Estimates for ideal, clean interfaces

| crystal | theory | remark | work of separation [J/m²] |
|---|---|---|---|
| P2_1/c Co2Al9(001)/I-4 ZnIn2Te4(001) interface | ML-r2SCAN+rVV10 | this method failed a lab check: work of separation | 1.3 |
| Fm-3m LaTe(100)/Pnma MoGe2(101) interface | ML-r2SCAN+rVV10 | - | 1.9 |
| film of TiN(001) on NbC(001) (rock salt type) | ML-r2SCAN+rVV10 | this method has passed no lab check, and failed one on pairs that react | 1.3 |
| Cmcm FeAl6(100)/P6_3/mmc Ho(10-11) interface | ML-r2SCAN+rVV10 | - | 2.8 |
| P4/nmm CaHI(001)/F-43m SiC(100) interface | ML-r2SCAN+rVV10 | - | 0.3 |
| P6/mmm ScB2(10-11)/I4_1md NbAs(001) interface | ML-r2SCAN+rVV10 | - | 3.7 |
| P6/mmm LaZn5(0001)/P6_3/mmc Zn(0001) interface | ML-r2SCAN+rVV10 | - | 2 |
| P6_3/mmc LaSeF(0001)/R-3 BaSnF6(11-20) interface | ML-r2SCAN+rVV10 | - | 0.7 |